{"compound": "film of PtGe2 on ZnO(10-10)", "method": "ML-r2SCAN with HSE06 band edges", "remark": "this method failed a lab check", "electron injection barrier [eV]": 0.1}
{"compound": "film of LaSn3 on Ge(001)", "method": "ML-r2SCAN with HSE06 band edges", "remark": "this method failed a lab check", "electron injection barrier [eV]": 0.3}
{"compound": "film of Y3Si5 on β-Ga2O3(100)", "method": "ML-r2SCAN with HSE06 band edges", "remark": "this method failed a lab check", "electron injection barrier [eV]": 0.1}
{"compound": "film of MoB on AlGaN2(000-1)", "method": "ML-r2SCAN with HSE06 band edges", "remark": "this method failed a lab check", "electron injection barrier [eV]": 1.3}